Properties predicted by machine learning for possibly hypothetical materials

Q: What does ML-DFT-r2SCAN give for Mo$_{3}$ReAl$_{3}$Zr$_{8}$(001) surface (#8)?
A: The surface energy is 1.87 J/m².